lithium aluminum oxide(010) surface [Pna2₁, orthorhombic] by ML-r²SCAN => ionisation energy 6.36 eV
F4̄3m ScPtSb(110)/Pbcm CaNb₂O₄(010) heterojunction by ML-r2SCAN+rVV10 with HSE06 band edges => E_v(ScPtSb) - E_v(CaNb₂O₄) 0.17 eV
HfNi₂B₂(103) surface [I4/mmm, tetragonal] by ML-RPBE => energy of adsorption of OOH (GGA-RPBE) 2.24 eV
Eu₄MgTi₆MnO₁₃ [P1̄, triclinic] by ML-r²SCAN => plasma frequency 0.89 eV